{"compound": "BaSn3PdO4F10", "space_group": "R-3", "system": "at 300 K", "method": "ML-DFT-r2SCAN", "κph [W/(m K)]": 2.56}
{"compound": "FePaSb", "space_group": "Cm", "system": "Sb_Fe", "method": "ML-DFT-HSE06", "remark": "further charges may be stable", "donor ionization energy (+/0) [eV]": 0.26}
{"compound": "Mn6CoGe2IrPd14", "space_group": "P4mm", "method": "ML-DFT-r2SCAN", "transverse contraction ratio": 0.338}
{"compound": "Ga2SrO4", "space_group": "P63", "system": "H_O, optimal growth conditions for forming the defect", "method": "ML-r2SCAN with HSE06 band edges", "remark": "further charges may be stable", "formation energy at the VBM for charge state +1 [eV]": -1.89}